Calculated results with some random noise added

We ran approximate HSE on the complex formed by Y incorporated on the Hf sublattice and Al incorporated on the Zr sublattice in ordered Hf₀.₅Zr₀.₅O₂ (Pc) (long-range-ordered alloy) and found that its binding energy for (Al_{Zr}–Y_{Hf})²⁻ formed from Al_{Zr}⁻ + Y_{Hf}⁻ (isolated defects minus complex) is -0.14 eV.
When a vacancy of Ca next to interstitial F in CaF2 (Fm-3m) is calculated with approximate HSE, the acceptor ionization energy (0/-) is 1.07 eV.
We ran approximate HSE on the complex formed by Sr incorporated on the Hf sublattice and Ca incorporated on the Hf sublattice in monoclinic hafnia (remark: the host may rearrange around Ca_Hf–Sr_Hf(-2)) and found that its (2-/4-) level relative to the valence band maximum is 1.95 eV.
We ran approximate HSE on Sᵢ migration in hafnium orthosilicate (HfSiO₄) (I4₁/amd) (zircon-type, doubly negative) (remark: In r2SCAN a form with the displaced host atom further from the guest, or the host further rearranged, lies up to 0.7 eV below the lowest compact form) and found that its Em along [0 0 1] is 0.33 eV.
When the complex formed by C incorporated on the As sublattice and As on the Ga site in gallium(III) arsenide (GaAs) is calculated with approximate HSE, the binding energy for neutral pair from neutral constituents (isolated defects minus complex) is 0.89 eV.
We ran approximate r²SCAN on Alᵢ migration in magnesia (MgO) (triply positive) and found that its migration barrier for 3D diffusion is 1.43 eV.
When migration of the Cu_{Cd}–V_{Cd} pair in cadmium telluride (CdTe) (triply negative) is calculated with approximate HSE (remark: The guest and the vacancy have formal charges of one sign, so they may repel, and be kept together only by the definition), the migration barrier for 3D diffusion is 1.19 eV.
We ran approximate HSE on the complex formed by Sc incorporated on the Zr sublattice and Ge incorporated on the Zr sublattice in monoclinic zirconium dioxide (P2₁/c) and found that its binding energy for (Ge_{Zr}–Sc_{Zr})⁻ formed from Ge_{Zr}⁰ + Sc_{Zr}⁻ (isolated defects minus complex) is 0.41 eV.
When the complex formed by interstitial F and B incorporated on the Si sublattice in zinc-blende Si₀.₅Ge₀.₅ (F-43m) (long-range-ordered alloy) is calculated with approximate HSE (remark: B_Si–F_i can rearrange into a lower defect; B_Si(-1) can rearrange into a lower defect; F_i can rearrange into a lower defect), the binding energy for (B_{Si}–Fᵢ)²⁻ formed from B_{Si}⁻ + Fᵢ⁻ (isolated defects minus complex) is -0.58 eV.
We ran approximate HSE on the complex formed by interstitial H and C incorporated on the Ga sublattice in gallium(III) nitride (GaN) and found that its binding energy for neutral pair from neutral constituents (isolated defects minus complex) is 3.77 eV.
We ran approximate r²SCAN on Ga migration by the vacancy mechanism in Cu (Fm-3m) (fcc, on Cu's site, paired with a vacancy of Cu) and found that its migration barrier for 3D diffusion is 1 eV.
When the complex formed by Zn incorporated on the Al sublattice and La incorporated on the Al sublattice in sapphire (aluminum oxide) is calculated with approximate HSE, the binding energy for (La_{Al}–Zn_{Al})⁻ formed from La_{Al}⁰ + Zn_{Al}⁻ (isolated defects minus complex) is 0.16 eV.
We ran approximate HSE on a Pt substitutional in silicon (Si) and found that its (2+/+) level relative to the valence band maximum is 0.51 eV.
When migration of the Re_{Ni}–V_{Ni} pair in nickel disilicide (NiSi₂) (Fm-3m) (fluorite-type) is calculated with approximate r²SCAN (remark: The final single points moved r2SCAN's barrier by +0.30 eV, so it depends on the k-points, or on which electronic state a run finds; In r2SCAN the search met a form with two or more host atoms on other elements' sites, 2.6 eV under the path's top; The r2SCAN search in 96 sites also met a path whose top is at only about 2.8 eV), the migration barrier for 3D diffusion is 5.05 eV.
When the complex formed by Zn incorporated on the Ga sublattice and Ti incorporated on the Ga sublattice in beta-gallium(III) oxide is calculated with approximate HSE, the binding energy for (Ti_{Ga}–Zn_{Ga})²⁺ formed from Ti_{Ga}⁺ + Zn_{Ga}⁺ (isolated defects minus complex) is -0.02 eV.
When the complex formed by interstitial F and N incorporated on the O sublattice in low quartz (silicon dioxide) is calculated with approximate HSE (remark: N_O–F_i can rearrange into a lower defect; F_i can rearrange into a lower defect), the binding energy for (N_{O}–Fᵢ)⁰ formed from N_{O}⁰ + Fᵢ⁰ (isolated defects minus complex) is 2.43 eV.
When Alᵢ migration in zirconium orthosilicate (ZrSiO₄) (I4₁/amd) (zircon-type, triply positive) is calculated with approximate HSE, the Em along [0 0 1] is 0.87 eV.
When the complex formed by the O vacancy and N incorporated on the O sublattice in copper(I) oxide (Cu₂O) (Pn-3m) is calculated with approximate HSE, the binding energy for (N_{O}–V_{O})⁰ formed from N_{O}⁰ + V_{O}⁰ (isolated defects minus complex) is 0.22 eV.
When Crᵢ migration in boron nitride (BN) (P6₃/mmc) (hexagonal, singly positive, unpaired electrons: 5) is calculated with approximate HSE, the Em in the (0 0 1) plane is 0.55 eV.
When the complex formed by Sc incorporated on the Al sublattice and Hf incorporated on the Al sublattice in aluminum nitride (AlN) is calculated with approximate HSE, the binding energy for neutral pair from neutral constituents (isolated defects minus complex) is 0.85 eV.
When the complex formed by interstitial H and P incorporated on the C sublattice in 4H-silicon carbide (P6₃mc) is calculated with approximate HSE, the binding energy for EF at midgap (isolated defects minus complex) is 0.7 eV.
When the complex formed by a N substitutional and a C substitutional in germanium (Ge) is calculated with approximate HSE, the binding energy for EF at the VBM (isolated defects minus complex) is 0.04 eV.
When the complex formed by F incorporated on the O sublattice and Ca incorporated on the Y sublattice in C-type yttria is calculated with approximate HSE, the binding energy for EF at the CBM (isolated defects minus complex) is -0.47 eV.
We ran approximate HSE on F on O's site next to Li on Zn's site in InGaZnO4 (P2/m) (an ordered alloy) and found that its binding energy for neutral pair from neutral constituents (isolated defects minus complex) is 3.17 eV.
When the complex formed by interstitial F and Ge incorporated on the In sublattice in bixbyite indium(III) oxide is calculated with approximate HSE (remark: Ge_In–F_i can rearrange into a lower defect; F_i can rearrange into a lower defect), the binding energy for (Ge_{In}–Fᵢ)⁰ formed from Ge_{In}⁺ + Fᵢ⁻ (isolated defects minus complex) is 0.49 eV.
We ran approximate HSE on the complex formed by interstitial H and interstitial H in bromellite (beryllia) and found that its binding energy for (Hᵢ–Hᵢ)⁰ formed from Hᵢ⁻ + Hᵢ⁺ (isolated defects minus complex) is 2.51 eV.
When Brᵢ migration in lanthana (La₂O₃) (P-3m1) (hexagonal, singly negative) is calculated with approximate r²SCAN, the Em in the (0 0 1) plane is 1.05 eV.
When Geᵢ migration in zinc(II) oxide (ZnO) (doubly positive) is calculated with approximate r²SCAN (remark: In r2SCAN a form with the displaced host atom further from the guest, or the host further rearranged, lies up to 0.3 eV below the lowest compact form), the Em in the (0 0 1) plane is 0.42 eV.
We ran approximate r²SCAN on Fe migration by the interstitial mechanism in WSe2 (P63/mmc) (bulk 2H, charge +1, unpaired electrons: 3) and found that its Em in the (0 0 1) plane is 0.65 eV.
We ran approximate r²SCAN on Br migration by the interstitial mechanism in WS2 (P63/mmc) (bulk 2H, charge +1) and found that its Em in the (0 0 1) plane is 0.26 eV.
When the complex formed by a P substitutional and an As substitutional in carbon (C) (Fd-3m) is calculated with approximate HSE, the binding energy for (As_{C}–P_{C})²⁺ formed from As_{C}⁺ + P_{C}⁺ (isolated defects minus complex) is -2.31 eV.
We ran approximate HSE on Si on In's site next to Si on In's site in CuAu-I ordered InGaAs2 (P-4m2) (an ordered alloy) and found that its binding energy for EF at midgap (isolated defects minus complex) is -0.35 eV.